Estimated by a model fitted to DFT

formula	theory	remark	work of separation (WoS) [J m-2]
P6/mmm SrPd₅ (10-10)/Fd-3m NdPt₂ (100) stack	ML-predicted r²SCAN+rVV10	-	3.5
Fm-3m Co (100)/P4₁2₁2 TeO₂ (100) stack	ML-predicted r²SCAN+rVV10	this method failed a lab check: work of separation	1.1